Machine-learning estimates, not calculations

At the estimated r2SCAN+rVV10 level, an orthorhombic IrSi(011)/hexagonal LiPd(0001) stack shows an ideal work of separation of 2.8 J m⁻².
At the estimated r2SCAN+rVV10 level, an orthorhombic CuSe$_{2}$(010)/tetragonal HfSiS(001) stack shows an ideal work of separation of 0.31 J m⁻².
At the estimated r2SCAN+rVV10 level, a full-Heusler Co$_{2}$FeAl(110)/cubic LuPd(110) stack shows an ideal work of separation of 3.17 J m⁻².
At the estimated r2SCAN+rVV10 level, a hexagonal C(0001)/rhombohedral CdCN$_{2}$(01$\bar{1}$2) stack (remark: this method failed a lab check: work of separation) shows an ideal work of separation of 0.41 J m⁻².
According to estimated r2SCAN+rVV10, a L12-ordered CuAu$_{3}$(110)/CsCl-type HoRh(100) stack has an ideal work of separation of 3.48 J m⁻².
At the estimated r2SCAN+rVV10 level, a cubic Laves phase LuIr$_{2}$(111)/cubic LaNi$_{2}$(111) stack shows an ideal work of separation of 4.13 J m⁻².
According to estimated r2SCAN+rVV10, an orthorhombic LaGaO$_{3}$(001)/chalcopyrite MgGeP$_{2}$(110) stack has an ideal work of separation of 1.65 J m⁻².
At the estimated r2SCAN+rVV10 level, Fm-3m Co(110) on R-3m RbLuSe2(10-14) (remark: this method failed a lab check: work of separation) shows an ideal work of separation of 1.01 J m⁻².
At the estimated r2SCAN+rVV10 level, a matlockite-type BaHCl(001)/B1 MgO(100) stack shows an ideal work of separation of 0.32 J m⁻².
According to estimated r2SCAN+rVV10, a monoclinic PbTi$_{3}$O$_{7}$(001)/orthorhombic InGaN$_{2}$(110) [wurtzite (10-10)] stack has an ideal work of separation of 1.28 J m⁻².
According to estimated r2SCAN+rVV10, the Mo(110)/ZnTiO$_{3}$(10$\bar{1}$4) (ilmenite structure) interface (remark: this method failed a lab check: a work of adhesion's change between two substrates) has an ideal work of separation of 2.14 J m⁻².
According to estimated r2SCAN+rVV10, R-3c NaNO3(0001) on Fm-3m SrCl2(111) has an ideal work of separation of 0.4 J m⁻².
According to estimated r2SCAN+rVV10, a hexagonal Yb$_{3}$Si$_{5}$(10$\bar{1}$1)/orthorhombic Ti$_{9}$Se$_{2}$(010) stack has an ideal work of separation of 1.91 J m⁻².
According to estimated r2SCAN+rVV10, P63/mmc Er(0001) on Cmcm InI(001) (remark: this method failed a lab check: work of separation) has an ideal work of separation of 1.7 J m⁻².
According to estimated r2SCAN+rVV10, a MAX-phase Ti$_{2}$GaN(0001)/B3 AlSb(111)B stack (remark: this method failed a lab check: work of separation) has an ideal work of separation of 3.38 J m⁻².
According to estimated r2SCAN+rVV10, a MAX-phase V$_{2}$GaC(0001)/cubic RbCl(100) stack (remark: this method failed a lab check: work of separation) has an ideal work of separation of 0.45 J m⁻².
According to estimated r2SCAN+rVV10, a hexagonal LaGa$_{2}$(10$\bar{1}$2)/monoclinic CuAl(11$\bar{2}$) stack has an ideal work of separation of 2.26 J m⁻².
According to estimated r2SCAN+rVV10, a NaCl-type TbAs(100)/tetragonal CuGaSe$_{2}$(110) stack (remark: this method failed a lab check: work of separation) has an ideal work of separation of 0.71 J m⁻².
At the estimated r2SCAN+rVV10 level, the Cu$_{3}$Au(111)/Y-terminated YB$_{2}$(11$\bar{2}$1) (aluminium diboride structure) interface (remark: this method has passed no lab check, and failed one on pairs that react) shows an ideal work of separation of 2.33 J m⁻².
At the estimated r2SCAN+rVV10 level, a cubic Fe(111)/hexagonal Pt$_{2}$B(0001) stack shows an ideal work of separation of 3.6 J m⁻².
At the estimated r2SCAN+rVV10 level, a tetragonal Sn(101)/α-Co$_{2}$Si(100) stack shows an ideal work of separation of 3.28 J m⁻².
At the estimated r2SCAN+rVV10 level, a rhombohedral RbHoSe$_{2}$(11$\bar{2}$0)/rhombohedral CaCO$_{3}$(10$\bar{1}$4) stack shows an ideal work of separation of 0.61 J m⁻².
At the estimated r2SCAN+rVV10 level, an orthorhombic Sb$_{2}$S$_{3}$(100)/tetragonal SnO(001) stack shows an ideal work of separation of 0.26 J m⁻².
At the estimated r2SCAN+rVV10 level, a 3C-Ag(111)/cubic Mo$_{3}$Ga(100) stack shows an ideal work of separation of 2.78 J m⁻².
According to estimated r2SCAN+rVV10, R-3 Ba2BiSbO6(01-12) on I-4 ZnIn2Te4(100) has an ideal work of separation of 0.45 J m⁻².
According to estimated r2SCAN+rVV10, the Ni(001)/NaTaO$_{3}$(001) (orthorhombic perovskite structure) interface (remark: this method failed a lab check: a work of adhesion's change between two substrates) has an ideal work of separation of 1.37 J m⁻².
According to estimated r2SCAN+rVV10, the Pt(111)/Mg-terminated MgB$_{2}$(0001) (aluminium diboride structure) interface (remark: this method has passed no lab check, and failed one on pairs that react) has an ideal work of separation of 4.27 J m⁻².
At the estimated r2SCAN+rVV10 level, a scheelite-type CaZnF$_{4}$(001)/rhombohedral KPrO$_{2}$(10$\bar{1}$4) stack shows an ideal work of separation of 1.01 J m⁻².
According to estimated r2SCAN+rVV10, Pm-3m LaB6(111) on Fm-3m ThSe(100) has an ideal work of separation of 1.45 J m⁻².
According to estimated r2SCAN+rVV10, Pnma LaYO3(100) on Cmc21 BaMgF4(010) has an ideal work of separation of 0.96 J m⁻².
At the estimated r2SCAN+rVV10 level, a hexagonal Hf(10$\bar{1}$0)/monoclinic Ta$_{2}$Se$_{3}$(10$\bar{1}$) stack shows an ideal work of separation of 2.04 J m⁻².
According to estimated r2SCAN+rVV10, Pmmn Cu3Al(100) on P63/mmc ZrNi3(0001) has an ideal work of separation of 4.05 J m⁻².